Learned estimates of DFT results (not first-principles results):

crystal  method  interface energy [J/m²]
Mg₂Au/indium phosphide (110) interface  ML-DFT-r2SCAN  0.37